Estimated by a model fitted to DFT

ML-estimated hybrid DFT (HSE06) run on diamond cubic elemental silicon, interstitial Co atom next to an interstitial vanadium atom (remark: shallow levels aren't counted) finished: transition level above valence band (+2/+1) = 0.45 eV
surrogate DFT (r2SCAN) run on SiC (space group P63mc), In migration by the interstitial mechanism, 4H, charge +3 finished: migration barrier = 2.14 eV
ML-hybrid DFT (HSE06) run on zinc-blende gallium(III) arsenide (space group F-43m, cubic), nearest-neighbor S(As)–F(i) pair finished: binding energy (positive if they attract) (S_As(+1) + F_i(-1) → S_As–F_i(0)) = 0.54 eV
ML-estimated hybrid DFT (HSE06) run on Ge (space group Fd-3m), Sn migration by the vacancy mechanism, diamond-cubic, on Ge's site, paired with a vacancy of Ge, charge -2 finished: migration barrier = 1.2 eV
surrogate hybrid DFT (HSE06) run on zinc-blende Si0.5Ge0.5, nearest-neighbor Zn(Si)–H(i) pair, ordered alloy structure finished: binding energy (positive if they attract) (between neutral defects) = 1.66 eV
ML-estimated hybrid DFT (HSE06) run on monoclinic gallia, nearest-neighbor C(O)–N(O) pair finished: binding energy (positive if they attract) (between neutral defects) = 1.56 eV
estimated DFT (r2SCAN) run on monoclinic zirconium oxide (space group P2_1/c, monoclinic), Fe diffusing interstitially, singly positive finished: migration barrier = 2.72 eV
estimated hybrid DFT (HSE06) run on bixbyite In2O3 (space group Ia-3), interstitial Cu next to interstitial H finished: binding energy (positive if they attract) (between neutral defects) = -0.11 eV
estimated hybrid DFT (HSE06) run on rhombohedral lanthanum aluminum oxide (space group R-3c, rhombohedral), nearest-neighbor Ti(La)–W(Al) pair (remark: shallow levels aren't counted) finished: transition level above valence band (+2/+1) = 3.47 eV
surrogate hybrid DFT (HSE06) run on zinc-blende ZnS (space group F-43m, cubic), nearest-neighbor Al(Zn)–Sn(Zn) pair (remark: shallow levels aren't counted) finished: transition level above valence band (+3/+1) = 1.5 eV
estimated hybrid DFT (HSE06) run on cubic boron monoarsenide (space group F-43m, cubic), Ca substitutional on B next to an interstitial vanadium atom (remark: shallow levels aren't counted) finished: transition level below conduction band (+1/0) = 1.6 eV
ML-hybrid DFT (HSE06) run on wurtzite gallium(III) nitride, nearest-neighbor Sn(Ga)–Li(i) pair finished: binding energy (positive if they attract) (Sn_Ga(+1) + Li_i(+1) + 2 e⁻ → Sn_Ga–Li_i(0)) = -0.13 eV
estimated hybrid DFT (HSE06) run on HfSiO4 (space group I41/amd), Be on Si's site next to Ni on Hf's site finished: binding energy (positive if they attract) (Be_Si(-2) + Ni_Hf(-2) → Be_Si–Ni_Hf(-4)) = -1.21 eV
surrogate DFT (r2SCAN) run on cuprite dicopper oxide (space group Pn-3m, cubic), Fe diffusing interstitially, doubly positive finished: migration barrier = 0.57 eV
estimated hybrid DFT (HSE06) run on α-quartz silicon dioxide, nearest-neighbor Cd(Si)–Na(i) pair finished: binding energy (positive if they attract) (between neutral defects) = 7.3 eV
ML-estimated hybrid DFT (HSE06) run on β-trisilicon tetranitride, nearest-neighbor In(Si)–Sn(Si) pair finished: binding energy (positive if they attract) (In_Si(-1) + Sn_Si(0) → In_Si–Sn_Si(-1)) = -0.17 eV
surrogate hybrid DFT (HSE06) run on α-aluminium oxide (space group R-3c, rhombohedral), nearest-neighbor Ba(Al)–Fe(Al) pair (remark: shallow levels aren't counted) finished: transition level above valence band (+2/+1) = 0.72 eV
estimated hybrid DFT (HSE06) run on 2H-tungsten disulphide (space group P6_3/mmc, hexagonal), nearest-neighbor Mg(W)–H(i) pair finished: binding energy (positive if they attract) (Mg_W(-2) + H_i(+1) → Mg_W–H_i(-1)) = 1.68 eV
ML-predicted hybrid DFT (HSE06) run on monoclinic hafnium dioxide, nearest-neighbor W(Hf)–Li(i) pair finished: binding energy (positive if they attract) (between neutral defects) = 1.06 eV
ML-hybrid DFT (HSE06) run on hexagonal boron nitride, nearest-neighbor Be(B)–Ga(B) pair (remark: shallow levels aren't counted) finished: transition level above valence band (0/-1) = 1.2 eV
ML-predicted DFT (r2SCAN) run on LiTaO3 (space group R3c), S migration by the interstitial mechanism, rhombohedral, charge 0 finished: migration barrier = 0.79 eV
ML-predicted hybrid DFT (HSE06) run on indium gallium zinc oxide (space group P2/m, monoclinic), nearest-neighbor P(In)–Sr(Ga) pair, ordered alloy structure finished: binding energy (positive if they attract) (P_In(+2) + Sr_Ga(0) → P_In–Sr_Ga(+2)) = 0.69 eV
ML-predicted hybrid DFT (HSE06) run on zinc-blende cadmium(II) telluride, nearest-neighbor Cl(Te)–Li(Cd) pair finished: binding energy (positive if they attract) (between neutral defects) = 2.17 eV
ML-predicted hybrid DFT (HSE06) run on ordered Hf0.5Zr0.5O2 (space group Pc, monoclinic), nearest-neighbor Be(Zr)–Mg(Hf) pair, ordered alloy structure finished: binding energy (positive if they attract) (Fermi level at the host's own trapped hole's level) = 0.82 eV